Surrogate-model predictions

{"compound": "Fm-3m Cu(100) on P4132 Mo3Al2C(100)", "method": "ML-predicted r2SCAN+rVV10", "ideal work of separation (W_sep) [J/m^2]": 3.66}
{"compound": "interface between CuZn(110) and rhombohedral trifluoride-structured AlF3(01−12)", "method": "ML-predicted r2SCAN+rVV10", "remark": "this method failed a lab check: a work of adhesion's change between two substrates", "separation work [J/m^2]": 0.28}